Estimates from a network trained on simulations for possibly hypothetical materials (not simulated directly)

With ML-r²SCAN, we obtain for HfSr2O4(001) (P4122) a surface energy of 0.91 J/m².
Calculations on NiY2Se(001) (Cmcm) with ML-r²SCAN yield a surface energy of 0.96 J/m².